Estimates for ideal, clean interfaces

Crystal, Method, Remark, Result
P63/mmc Tm(0001) on Pm-3n W(111), ML-predicted r2SCAN+rVV10, -, ideal work of separation (W_sep) 4.2 J m⁻²
P6_3/mmc MoSe2(0001)/P-3m1 Mg3Sb2(0001) stack, ML-predicted r2SCAN+rVV10, -, ideal work of separation (W_sep) 0.45 J m⁻²
Cmcm Pd3Te2(110)/Im-3m W(111) stack, ML-predicted r2SCAN+rVV10, -, ideal work of separation (W_sep) 3.85 J m⁻²
Pd(001) on Al-terminated Nb2AlC(0001), ML-predicted r2SCAN+rVV10, "this method has passed no lab check, and failed one on pairs that react", separation work 5.24 J m⁻²
P6/mmm ZrB2(10-11)/P6_3/mmc Tc(10-10) stack, ML-predicted r2SCAN+rVV10, -, ideal work of separation (W_sep) 4.4 J m⁻²
Fm-3m Rb2SnCl6(110)/Pm-3m Sr3BiN(110) stack, ML-predicted r2SCAN+rVV10, -, ideal work of separation (W_sep) 1.08 J m⁻²
P-3m1 Sb2Te(0001)/P6/mmm YbSi2(10-11) stack, ML-predicted r2SCAN+rVV10, -, ideal work of separation (W_sep) 0.68 J m⁻²
Fm-3m Co(111) on P213 RuSi(100), ML-predicted r2SCAN+rVV10, this method failed a lab check: work of separation, ideal work of separation (W_sep) 3.8 J m⁻²